Machine-learning estimates, not calculations

When Rh(001) on a SrSnO3(001) substrate is calculated with ML-predicted r2SCAN+rVV10 (remark: this method failed a lab check: a work of adhesion's change between two substrates), the interface separation energy is 2.34 J/m².
We ran ML-predicted r2SCAN+rVV10 on P63/mmc Zr(0001) on F-43m CdSe(111)A (remark: this method failed a lab check: work of separation) and found that its work of separation per unit area is 2.57 J/m².
We ran ML-predicted r2SCAN+rVV10 on MnIr(110) covered by Er(0001) and found that its work of separation per unit area is 3.8 J/m².
We ran ML-predicted r2SCAN+rVV10 on Mg4Nb2O9(0001) covered by NdCd(111) (remark: this method failed a lab check: work of separation) and found that its work of separation per unit area is 2.07 J/m².
When YMg(100) covered by NbAu2(10-11) is calculated with ML-predicted r2SCAN+rVV10, the work of separation per unit area is 3.19 J/m².
We ran ML-predicted r2SCAN+rVV10 on ZnO2H2(001) covered by BaAu2O4(110) and found that its work of separation per unit area is 1.15 J/m².
When Pr2O2Se(0001) covered by CoGa(110) is calculated with ML-predicted r2SCAN+rVV10 (remark: this method failed a lab check: work of separation), the work of separation per unit area is 1.05 J/m².
We ran ML-predicted r2SCAN+rVV10 on Cu(001) on YSi(010) (CrB structure) (remark: this method has passed no lab check, and failed one on pairs that react) and found that its interface separation energy is 2.25 J/m².
When Fm-3m Pb(110) on R-3c Ni3C(01-12) is calculated with ML-predicted r2SCAN+rVV10, the work of separation per unit area is 2.49 J/m².
When PrOBr(001) covered by AlB2-type YSi2(10-11) is calculated with ML-predicted r2SCAN+rVV10 (remark: this method failed a lab check: work of separation), the work of separation per unit area is 0.27 J/m².
We ran ML-predicted r2SCAN+rVV10 on HfGeTe4(010) covered by InS(101) and found that its work of separation per unit area is 0.23 J/m².
We ran ML-predicted r2SCAN+rVV10 on FePd(001) covered by Cu15Si4(110) and found that its work of separation per unit area is 3.92 J/m².
When LaS(100) covered by TiB2(0001) is calculated with ML-predicted r2SCAN+rVV10, the work of separation per unit area is 2.67 J/m².
We ran ML-predicted r2SCAN+rVV10 on I-4 Zr3Te(110) on Fd-3m Mg2GeO4(110) (remark: this method failed a lab check: work of separation) and found that its work of separation per unit area is 3.08 J/m².
We ran ML-predicted r2SCAN+rVV10 on Bi2Te2Se(0001) covered by Ag3Sn(001) (remark: this method failed a lab check: work of separation) and found that its work of separation per unit area is 0.45 J/m².
When LiBr(100) covered by MnSb(10-10) is calculated with ML-predicted r2SCAN+rVV10 (remark: this method failed a lab check: work of separation), the work of separation per unit area is 0.22 J/m².
When Y4C5(100) covered by NiAs(10-11) is calculated with ML-predicted r2SCAN+rVV10, the work of separation per unit area is 2.14 J/m².
When Cu2ZnSnS4(100) covered by Ba3SnO(100) is calculated with ML-predicted r2SCAN+rVV10 (remark: this method failed a lab check: work of separation), the work of separation per unit area is 2.19 J/m².
When P4/mmm FePt(100) on Pmmn TaNi3(010) is calculated with ML-predicted r2SCAN+rVV10, the work of separation per unit area is 4.61 J/m².
We ran ML-predicted r2SCAN+rVV10 on Mg(0001) on CaF2(110) (fluorite structure) (remark: this method failed a lab check: a work of adhesion's change between two substrates) and found that its interface separation energy is 0.46 J/m².
We ran ML-predicted r2SCAN+rVV10 on Cmce CoGe2(111) on F-43m CdS(110) (remark: this method failed a lab check: work of separation) and found that its work of separation per unit area is 1.07 J/m².
We ran ML-predicted r2SCAN+rVV10 on RuTe2(100) covered by TiAl(110) (remark: this method failed a lab check: work of separation) and found that its work of separation per unit area is 1.97 J/m².
When Ta2N(0001) covered by Ru(10-11) is calculated with ML-predicted r2SCAN+rVV10, the work of separation per unit area is 6.91 J/m².
When Na2S(110) covered by ZrNi3(0001) is calculated with ML-predicted r2SCAN+rVV10 (remark: this method failed a lab check: work of separation), the work of separation per unit area is 1.31 J/m².